# Predictions of a model fitted to DFT (not calculations)

We ran ML-r2SCAN and HSE06 on triclinic K2Na5Li3Hg5O10 in P-1 and found that its total IR intensity is 7756 km/mol.
When SnS2(0001) on a RuSi(100) substrate is calculated with ML-r2SCAN+rVV10, the interfacial dipole is 0.98 eV.
When BaSrAu17 in R3m is calculated with ML-r²SCAN, the cohesive energy (E_coh) is 3.57 eV per atom.
We ran ML-r²SCAN on monoclinic Zr2TaAl12V in C2/m and found that its absorptive part of the interband relative permittivity at 1.5 eV is 28.8.
We ran ML-r2SCAN+rVV10 with HSE06 band edges on the TiC(100)/Cs2S3(110) contact (remark: this method failed a lab check) and found that its p-type SBH is 0.58 eV.
We ran ML-r²SCAN on tetragonal La4Ga8Co6PdPt in P-4m2 and found that its E_coh (SOC) is 4.24 eV per atom.
When YMnAlS4 in Imma (at 300 K) is calculated with ML-r2SCAN+rVV10, the ω at 90% κ_ph accumulation is 129 cm⁻¹.
We ran ML-r²SCAN on tetragonal SrScTmIr2 in I-4m2 and found that its ħω_p (intraband, unscreened) is 3.01 eV.
When ErMg13 in Fm-3c is calculated with ML-r²SCAN, the T_Debye is 385 K.
When tetragonal K8SiAs6Se9 in P-4m2 is calculated with ML-r2SCAN+rVV10, the phonon free energy at 1000 K is -476 meV/atom.
When tetragonal Ca16Ga2Te2Pd3 in P4/m is calculated with ML-r²SCAN, the minimum plasma energy ħω_p is 1.62 eV.
We ran ML-r2SCAN shifted to the HSE06 gap on tetragonal BaMn3S4 in P4/mmm and found that its refractive index at 589 nm is 2.60.
When cubic Ba6Pb23As in Fm-3m is calculated with ML-r²SCAN, the phonon free energy at 298 K is -100 meV/atom.
When rhombohedral Pr8CuSn16Pt3Rh12 in R3m is calculated with ML-r²SCAN, the solar energy absorption of an opaque layer is 45.2 %.
We ran ML-r²SCAN on hexagonal MnRhZn6 in P-6m2 and found that its magnetization M is 0.110 μB per atom.
When orthorhombic Sr2ZnAl2 in Immm is calculated with ML-r²SCAN, the minimum plasma energy ħω_p is 2.19 eV.
We ran ML-r2SCAN+rVV10 shifted to the HSE06 gap on Y2LaGaS6 in P21/m and found that its long-wavelength refractive index is 2.44.
When a film of Ni(001) on rhombohedral MoB2-type MoB2(10−14) is calculated with ML-r2SCAN+rVV10, the interfacial distance is 1.61 Å.
When tetragonal tricadmium silicate in P4/nmm is calculated with ML-r2SCAN + spin-orbit coupling, the spin splitting of the conduction band is 0.0 meV.
When orthorhombic Mn3PdRh2P3 in Amm2 is calculated with ML-r²SCAN, the magnetization M is 0.155 μB per atom.
We ran ML-r2SCAN+rVV10 and r2SCAN on trigonal SbAsTe3 in P31c and found that its valence-band Fröhlich constant is 0.283.
We ran ML-r²SCAN on Rb3Cu4Te4 in Pbam and found that its absorptive part of the interband relative permittivity at 2 eV is 1.26.
We ran ML-HSE06 + spin-orbit coupling on Zn0.375Mg0.625Se0.625Te0.375/GaAs0.3125Sb0.6875 on InP(001) and found that its predicted band gap of Zn0.375Mg0.625Se0.625Te0.375 is 2.34 eV.
We ran ML-r²SCAN on tetragonal NiCu6Ga in I4/mmm and found that its absorptive part of the interband relative permittivity at 3 eV is 7.9.